Estimated by a model fitted to DFT

Formula, Symmetry, Case, Functional, Result
"Hf0.5Zr0.5O2 in hafnia's polar orthorhombic form, with Hf and Zr in alternate (001) planes", -, first-neighbour pair formed by the Fe_Hf substitutional defect and the C interstitial, ML-predicted HSE06, complex binding energy for total charge -2 1.1 eV
La2O3, P-3m1, "Zr migration by the interstitial mechanism, hexagonal, charge +2", ML-predicted r2SCAN, activation energy for migration 1.53 eV